Provenance: each value below was estimated by a machine-learned model emulating the named method, and none was calculated or measured. Some random noise has been added.

Note that the estimated HSE06 hybrid DFT pair binding energy (neutral defects, energy released on pairing) for Zn at an interstitial site next to a La monovacancy in rhombohedral perovskite lanthanum aluminate is 8.7 eV.
For a defect pair of a Ti vacancy defect and an interstitial Cl atom (Vac_Ti–Clᵢ) in rutile titanium(IV) oxide, estimated HSE06 hybrid DFT gives the pair binding energy (neutral pair from neutral constituents, energy released on pairing) as about 5.19 eV.
Turning to Sc on Zn's site next to interstitial H in ZnTe (F-43m), the estimated HSE06 hybrid DFT binding energy for neutral defects (energy cost of separating the pair) amounts to 1.8 eV.
[estimated r2SCAN meta-GGA] The relaxed work of adhesion for Pd(001) on TaN-terminated TaN(101̄1) (tungsten carbide type) with 11.1 atoms of Cr per square nanometre where the two meet (remark: not checked against measurements) is about 3.72 J/m².
The estimated r2SCAN meta-GGA result for the segregation energy (minimum dopant energy over interface sites minus its energy within the semiconductor) of In on the Si sublattice at the junction of PdAs₂ and Si(100) (remark: an idealized interface) is -1.52 eV.
Estimated HSE06 hybrid DFT | a vacancy decorated with one B and two Zn on adjacent substitutional sites in diamond cubic Si (Fd-3m) | full dissociation energy (cost of separating the cluster into a vacancy and individual dopants, all neutral) | 4.54 eV
Within estimated HSE06 hybrid DFT, the binding energy (positive if they attract) (between neutral defects) for an O vacancy next to a Mo dopant on a Zr site (V_O–Mo_Zr) in zircon (ZrSiO4) comes to about 3.05 eV.
For an extra Sc atom between lattice sites at the interface between ErAu and SiGe(110) (remark: an idealized interface), the segregation energy (energy change on moving the dopant from inside the semiconductor to its most stable interface site) at the estimated r2SCAN meta-GGA level of theory is about -2.6 eV.
